Estimated by a model fitted to DFT

crystal; method; work of separation [J/m²]
Cmce CoGe2(110) deposited on P-6m2 WN(10-10); surrogate r²SCAN+rVV10; 1.77